PuRhB4 (space group Pbam), (110) surface by ML-BEEF-vdW, on RPBE's structures → E_ads(O) from BEEF-vdW -1.80 eV
Ag(La) alloy at 650 K by ML-r2SCAN → segregation free energy at grain boundaries (ΔF_seg) -0.92 eV